RbNaV2O6 [C2/c] by ML-r2SCAN meta-GGA -> Pugh ratio (K/G) 1.86
WP2Pd3 [P4/mmm, #123] by ML-r2SCAN meta-GGA -> Pugh ratio (K/G) 3.39
Mg3Co4Ga2 [C2/m, #12] by ML-r2SCAN meta-GGA -> Pugh ratio (K/G) 1.93
Ca2Hg3PtGe4 [P-4m2, #115] by ML-r2SCAN meta-GGA -> Pugh ratio (K/G) 5.33
CoTi(SeO4)3 [Cc, #9] by ML-r2SCAN+U -> Pugh ratio (K/G) 1.69
ZrIr2Pt [P4/mmm, #123] by ML-r2SCAN meta-GGA -> Pugh ratio (K/G) 1.70
W2Si2O7 [C2/m, #12] by ML-r2SCAN+U -> Pugh ratio (K/G) 2.51
Ta8Mo [I4/mmm, #139] by ML-r2SCAN meta-GGA -> Pugh ratio (K/G) 3.12
Zr4ZnCu3Ge4P4 [P4/nmm, #129] by ML-r2SCAN meta-GGA -> Pugh ratio (K/G) 1.65
MnTaBaO6 [P4_2nm, #102] by ML-r2SCAN+U -> Pugh ratio (K/G) 2.44
Ca3ScGd [C2/m, #12] by ML-r2SCAN meta-GGA -> Pugh ratio (K/G) 1.94
Nb2Cr4C3 [P4mm, #99] by ML-r2SCAN meta-GGA -> Pugh ratio (K/G) 1.44
SrMg3Ga6SbOsRu6 [Cmcm, #63] by ML-r2SCAN meta-GGA -> Pugh ratio (K/G) 1.87
AgPt3O4 [Pm-3n, #223] by ML-r2SCAN meta-GGA -> Pugh ratio (K/G) 4.14
Sr2Bi2O2S3 [C2/m, #12] by ML-r2SCAN+rVV10 -> Pugh ratio (K/G) 1.99
NbW6Mo [Cmmm, #65] by ML-r2SCAN meta-GGA -> Pugh ratio (K/G) 2.06
AlPd2Pt3 [P4/mmm, #123] by ML-r2SCAN meta-GGA -> Pugh ratio (K/G) 3.16
Ra3TiRuO7 [I4mm, #107] by ML-r2SCAN meta-GGA -> Pugh ratio (K/G) 1.90
MgRuAl2 [Fm-3m, #225] by ML-r2SCAN meta-GGA -> Pugh ratio (K/G) 2.46
Hf3Ti2N [Immm, #71] by ML-r2SCAN meta-GGA -> Pugh ratio (K/G) 1.82
SrSi(PO4)2 [C2/m, #12] by ML-r2SCAN meta-GGA -> Pugh ratio (K/G) 1.39
MgLaPd4Si4 [P4/mmm, #123] by ML-r2SCAN meta-GGA -> Pugh ratio (K/G) 2.63
Hf3V2B4Sb [Fm-3m] by ML-r2SCAN meta-GGA -> Pugh ratio (K/G) 1.38
KMo2SbO8 [P-1] by ML-r2SCAN meta-GGA -> Pugh ratio (K/G) 1.53